* ScTeI (Pmmn), temperature: 300: ML-r2SCAN+rVV10 isotope-pure κ_ph at T = 300 K, averaged over directions (BTE, r2SCAN) 3.3 W/(m K)
* Hf3SnO8 (P-43m), temperature: 300: ML-r2SCAN isotope-pure κ_ph at T = 300 K, averaged over directions (BTE, r2SCAN) 3.4 W/(m K)
* Se4SnSb2S (#121): ML-r2SCAN+rVV10 isotope-pure κ_ph at T = 300 K, averaged over directions (BTE, r2SCAN) 0.77 W/(m K)
* Ba2GeO4 (Pnma): ML-r2SCAN isotope-pure κ_ph at T = 300 K, averaged over directions (BTE, r2SCAN) 1.10 W/(m K)
* TiGeW3O13 (P21): ML-r2SCAN isotope-pure κ_ph at T = 300 K, averaged over directions (BTE, r2SCAN) 4.4 W/(m K)
* La3PdAlS7 (P63), at 300 K: ML-r2SCAN isotopically pure κ_ph 1.50 W/(m K)
* Sr2Ge7O16 (#117), at a temperature of 300 K: ML-r2SCAN isotopically pure κ_ph 1.92 W/(m K)
* YBi7V24O72 (#5), at a temperature of 300 K: ML-r2SCAN isotopically pure κ_ph 0.88 W/(m K)